Surrogate-model predictions for possibly hypothetical materials (not calculations).

1. rhombohedral ZrV6 (space group R-3), (01-12) facet: ML-r²SCAN surface energy 2.16 J/m2
2. V28Cu21AsPtAu7 (space group Fmm2): ML-r²SCAN formation energy -0.10 eV/atom
3. BiSc3O6 (space group Pcca): ML-HSE06, on the structure from r2SCAN+rVV10 electronic permittivity 4.71
4. triclinic C24H24FeN6Pa2S2 (space group P-1): ML-HSE06 estimated band gap 3.01 eV
5. orthorhombic KLaNF7 (space group Cmmm): ML-r²SCAN mean electron effective mass 23.5 m_e
6. monoclinic PdPo7O16 (space group C2), (001) facet: ML-r²SCAN ionization energy 5.61 eV
7. orthorhombic BaSrAl4 (space group Imm2): ML-r²SCAN bulk modulus 42.9 GPa
8. NaTaO3/CaSnO3 on PbZrO3(001): an ML model of a dielectric-dependent hybrid with spin–orbit coupling (remark: this method failed a lab check) electron barrier from the first layer into the second -0.22 eV
9. tetragonal Y2AgAu3S4 (space group P-4m2): ML-r²SCAN estimated band gap 0.00 eV
10. rhombohedral CaTe2O5 (space group R32): ML-r²SCAN formation energy -1.68 eV/atom
11. ScMgIrZn (space group Pc): ML-r²SCAN shear modulus 38.8 GPa
12. N-terminated ε-TaN-structured TaN(11−21)/Pd(111) interface: ML-r2SCAN+rVV10 (remark: this method failed a lab check) work of separation 3.15 J/m²